Rough figures, taken from calculations and perturbed at random

wurtzite GaN, complex formed by substitutional Ca on the Ga site and substitutional C on the N site | approximate HSE06 | pair binding energy for C<sub>N</sub><sup>+</sup> + Ca<sub>Ga</sub><sup>+</sup> → (C<sub>N</sub>-Ca<sub>Ga</sub>)<sup>2+</sup> (isolated defects minus complex): 2.55 eV
InGaZnO4 (space group P2/m), Mg on Zn's site next to N on O's site, an ordered alloy | approximate HSE06 (remark: Mg_Zn–N_O(+5) has rearranged away from the named sites; Mg_Zn–N_O(+5) may not be converged; N_O(+5) may not be converged) | pair binding energy for E<sub>F</sub> at the VBM (isolated defects minus complex): -0.49 eV
zinc-blende InP, complex formed by substitutional Si on the In site and substitutional Mg on the In site | approximate HSE06 | pair binding energy for neutral pair from neutral constituents (isolated defects minus complex): 1.04 eV
zinc-blende GaSb (space group F-43m), Be on Ga's site next to a vacancy of Sb | approximate HSE06 (remark: v_Sb can rearrange into a lower defect) | pair binding energy for neutral pair from neutral constituents (isolated defects minus complex): 0.39 eV
theta-Al<sub>2</sub>O<sub>3</sub>, complex formed by substitutional Ga on the Al site and substitutional F on the O site | approximate HSE06 | pair binding energy for neutral pair from neutral constituents (isolated defects minus complex): 0.88 eV
hafnon (HfSiO<sub>4</sub>), complex formed by substitutional Ti on the Hf site and substitutional N on the O site | approximate HSE06 (remark: N_O–Ti_Hf(+5) may not be converged; the host may rearrange around N_O–Ti_Hf(+5); N_O(+5) may not be converged; the host may rearrange around N_O(+5)) | pair binding energy for N<sub>O</sub><sup>5+</sup> + Ti<sub>Hf</sub><sup>0</sup> → (N<sub>O</sub>-Ti<sub>Hf</sub>)<sup>5+</sup> (isolated defects minus complex): 0.25 eV
o-HfO<sub>2</sub> (space group Pca2<sub>1</sub>, no. 29), complex formed by substitutional Zr on the Hf site and substitutional La on the Hf site | approximate HSE06 | pair binding energy for E<sub>F</sub> at midgap (isolated defects minus complex): -0.13 eV
HfZrO<sub>4</sub> (space group Pc, no. 7), complex formed by a native O interstitial and a H interstitial defect, compositionally ordered alloy | approximate HSE06 | pair binding energy for H<sub>i</sub><sup>+</sup> + O<sub>i</sub><sup>2-</sup> → (H<sub>i</sub>-O<sub>i</sub>)<sup>-</sup> (isolated defects minus complex): 0.56 eV
zinc-blende GaAs, complex formed by substitutional Si on the As site and substitutional Cu on the Ga site | approximate HSE06 (remark: Cu_Ga–Si_As can rearrange into a lower defect) | pair binding energy for E<sub>F</sub> at midgap (isolated defects minus complex): 0.04 eV
wurtzite AlN (space group P6<sub>3</sub>mc, no. 186), complex formed by a vacancy on the N sublattice and substitutional Zn on the Al site | approximate HSE06 | pair binding energy for Zn<sub>Al</sub><sup>0</sup> + V<sub>N</sub><sup>2+</sup> → (Zn<sub>Al</sub>-V<sub>N</sub>)<sup>2+</sup> (isolated defects minus complex): 2.1 eV
β-Ga<sub>2</sub>O<sub>3</sub> (space group C2/m, no. 12), complex formed by substitutional Zn on the Ga site and substitutional Al on the Ga site | approximate HSE06 | pair binding energy for Al<sub>Ga</sub><sup>0</sup> + Zn<sub>Ga</sub><sup>+</sup> → (Al<sub>Ga</sub>-Zn<sub>Ga</sub>)<sup>+</sup> (isolated defects minus complex): -0.21 eV
4H-SiC, complex formed by substitutional F on the C site and a C-on-Si antisite | approximate HSE06 | pair binding energy for neutral pair from neutral constituents (isolated defects minus complex): 2.53 eV
cubic Y2O3 (space group Ia-3), Ca on Y's site next to N on O's site | approximate HSE06 | pair binding energy for E<sub>F</sub> at midgap (isolated defects minus complex): -0.45 eV
diamond-cubic Ge, complex formed by a C substitutional and an As substitutional | approximate HSE06 | pair binding energy for As<sub>Ge</sub><sup>+</sup> + C<sub>Ge</sub><sup>0</sup> + 2 e⁻ → (As<sub>Ge</sub>-C<sub>Ge</sub>)<sup>-</sup> (isolated defects minus complex): -0.04 eV
2H-MoS2 (space group P63/mmc), Cl on S's site next to Ta on Mo's site | approximate HSE06 | pair binding energy for Cl<sub>S</sub><sup>+</sup> + Ta<sub>Mo</sub><sup>-</sup> → (Cl<sub>S</sub>-Ta<sub>Mo</sub>)<sup>0</sup> (isolated defects minus complex): 0.61 eV
β-Si<sub>3</sub>N<sub>4</sub>, complex formed by a Si-on-N antisite and substitutional B on the Si site | approximate HSE06 (remark: B_Si–Si_N can rearrange into a lower defect) | pair binding energy for B<sub>Si</sub><sup>0</sup> + Si<sub>N</sub><sup>+</sup> → (B<sub>Si</sub>-Si<sub>N</sub>)<sup>+</sup> (isolated defects minus complex): 2.5 eV
c-Si, complex formed by a Ge substitutional and a B substitutional | approximate HSE06 | pair binding energy for E<sub>F</sub> at midgap (isolated defects minus complex): 0.04 eV
hexagonal BN, complex formed by a H interstitial defect and a vacancy on the B sublattice | approximate HSE06 (remark: v_B can rearrange into a lower defect) | pair binding energy for V<sub>B</sub><sup>-</sup> + H<sub>i</sub><sup>+</sup> → (V<sub>B</sub>-H<sub>i</sub>)<sup>0</sup> (isolated defects minus complex): 3.62 eV
antiferrodistortive SrTiO<sub>3</sub>, strontium divacancy | approximate HSE06 (remark: sensitive to the host's soft mode; the perfect host can distort, which the reference lacks; v_Sr–v_Sr(-4) may not be converged) | pair binding energy for V<sub>Sr</sub><sup>2-</sup> + V<sub>Sr</sub><sup>2-</sup> → (V<sub>Sr</sub>-V<sub>Sr</sub>)<sup>4-</sup> (isolated defects minus complex): -0.38 eV
zincite (ZnO), complex formed by substitutional S on the O site and substitutional S on the O site | approximate HSE06 (remark: the host may rearrange around S_O(+2)) | pair binding energy for E<sub>F</sub> at the VBM (isolated defects minus complex): 0.59 eV
A-La<sub>2</sub>O<sub>3</sub>, complex formed by substitutional Si on the La site and substitutional Hf on the La site | approximate HSE06 (remark: the host may rearrange around Hf_La–Si_La(+5)) | pair binding energy for Fermi level at the host's own trapped hole's level (isolated defects minus complex): 0.81 eV
zircon-type ZrSiO<sub>4</sub>, complex formed by a H interstitial defect and substitutional La on the Zr site | approximate HSE06 | pair binding energy for La<sub>Zr</sub><sup>+</sup> + H<sub>i</sub><sup>+</sup> → (La<sub>Zr</sub>-H<sub>i</sub>)<sup>2+</sup> (isolated defects minus complex): -0.32 eV
alpha-quartz GeO<sub>2</sub> (space group P3<sub>1</sub>21, no. 152), complex formed by substitutional Si on the Ge site and substitutional Hf on the Ge site | approximate HSE06 | pair binding energy for E<sub>F</sub> at midgap (isolated defects minus complex): 0.01 eV
monoclinic ZrO2 (space group P21/c), C on O's site next to interstitial H | approximate HSE06 (remark: C_O–H_i(+7) may not be converged; C_O(+6) may not be converged) | pair binding energy for C<sub>O</sub><sup>6+</sup> + H<sub>i</sub><sup>+</sup> → (C<sub>O</sub>-H<sub>i</sub>)<sup>7+</sup> (isolated defects minus complex): -0.7 eV
rutile TiO<sub>2</sub> (space group P4<sub>2</sub>/mnm, no. 136), complex formed by a H interstitial defect and a vacancy on the Ti sublattice | approximate HSE06 (remark: sensitive to the host's soft mode) | pair binding energy for V<sub>Ti</sub><sup>4-</sup> + H<sub>i</sub><sup>+</sup> → (V<sub>Ti</sub>-H<sub>i</sub>)<sup>3-</sup> (isolated defects minus complex): 0.89 eV
tungstenite (WS<sub>2</sub>) (space group P6<sub>3</sub>/mmc, no. 194), complex formed by a H interstitial defect and substitutional Re on the W site | approximate HSE06 (remark: the donor level of Re_W is probably too deep) | pair binding energy for Re<sub>W</sub><sup>+</sup> + H<sub>i</sub><sup>+</sup> → (Re<sub>W</sub>-H<sub>i</sub>)<sup>2+</sup> (isolated defects minus complex): -0.42 eV